Estimates from a network trained on simulations for possibly hypothetical materials (not simulated directly)

| formula | symmetry | method | shear modulus μ [GPa] |
|---|---|---|---|
| CaNb4C4 | I4/m | ML-r²SCAN+rVV10 | 123 |